Surrogate-model predictions

monoclinic ZrO2, complex of barium at a zirconium site and cadmium at a zirconium site by ML-estimated HSE06 (remark: shallow levels aren't counted) -> depth of the +1/0 level below the CBM 4.6 eV
h-BN, Se_N-Li_i pair by estimated HSE06 (remark: shallow levels aren't counted) -> charge transition level (+2/+1) below the conduction band minimum 2.37 eV
fluorite CeO2, Sn on the Ce sublattice with substitutional Cl on the O site as its nearest neighbour by ML-estimated HSE06 (remark: shallow levels aren't counted) -> E_C − ε(+3/+1) 2.91 eV
MgO [Fm-3m], O on Mg's site next to interstitial Fe by estimated HSE06 (remark: shallow levels aren't counted) -> energy of the +5/+4 transition below the conduction band bottom 5.9 eV
InGaZnO4 [P2/m], V_Ga vacancy next to a Na atom at an interstitial site, an ordered alloy by ML-estimated HSE06 (remark: shallow levels aren't counted) -> charge transition level (+1/-1) below the conduction band minimum 1.89 eV
theta-Al2O3, arsenic replacing an oxygen atom paired with substitutional gallium on the aluminum sublattice by surrogate HSE06 (remark: shallow levels aren't counted) -> charge transition level (+1/0) below the conduction band minimum 4.22 eV
c-Si, Pd on Si's site next to interstitial Fe by ML-estimated HSE06 (remark: shallow levels aren't counted) -> transition level below conduction band (0/-1) 0.19 eV
rutile TiO2 [P42/mnm], nearest-neighbor pair of a Na atom at an interstitial site and substitutional Se on the O sublattice by estimated HSE06 (remark: shallow levels aren't counted) -> ε(+3/+1) measured down from the conduction band edge 2.19 eV
zinc-blende GaAs, Ni on Ga's site next to Sr on Ga's site by ML-HSE06 (remark: shallow levels aren't counted) -> CBM-referenced depth of ε(-1/-2) 0.84 eV
wurtzite ZnO, nearest-neighbor pair of a vacancy on the zinc site and substitutional silver on the zinc sublattice by surrogate HSE06 (remark: shallow levels aren't counted) -> ε(0/-1) measured down from the conduction band edge 1.66 eV
zinc-blende InP [F-43m], complex of substitutional Sn on the In sublattice and a Mn_i interstitial by ML-HSE06 (remark: shallow levels aren't counted) -> distance of the +3/+2 level below the conduction band 1.28 eV
HfO2 [Pca21], Y at a site normally held by Hf paired with a single Mn interstitial at nearest-neighbour distance by ML-HSE06 (remark: shallow levels aren't counted) -> charge transition level (+3/+2) below the conduction band minimum 4.41 eV
4H-SiC, Au_Si-Cl_C pair by estimated HSE06 (remark: shallow levels aren't counted) -> energy of the -1/-2 transition below the conduction band bottom 0.13 eV
A-type La2O3, complex of one Li atom in place of a host La atom and a single O interstitial at nearest-neighbour separation by estimated HSE06 (remark: shallow levels aren't counted) -> CBM-referenced depth of ε(-2/-4) 2.8 eV
Si2N2O [Cmc21], Al_Si-Ge_Si complex by ML-HSE06 (remark: shallow levels aren't counted) -> distance of the +1/0 level below the conduction band 6.59 eV
Hf0.5Zr0.5O2 in hafnia's polar orthorhombic form, with Hf and Zr in alternate (001) planes, Be-on-Zr substitution as a nearest neighbour of an empty Zr lattice site by ML-predicted HSE06 (remark: shallow levels aren't counted) -> transition level below conduction band (-3/-4) 3.54 eV
2H-MoS2 [P63/mmc], Zn atom occupying a Mo site beside N substituting for S by ML-predicted HSE06 (remark: shallow levels aren't counted) -> CBM-referenced depth of ε(-2/-3) 0.26 eV
zinc-blende ZnS, vacant sulfur site beside carbon substituting for zinc by ML-estimated HSE06 (remark: shallow levels aren't counted) -> 0/-1 thermodynamic level below the CBM 0.56 eV
rhombohedral LaAlO3, Hf occupying one La site adjacent to a single Cr interstitial by surrogate HSE06 (remark: shallow levels aren't counted) -> +5/+4 level below the conduction band minimum 4.7 eV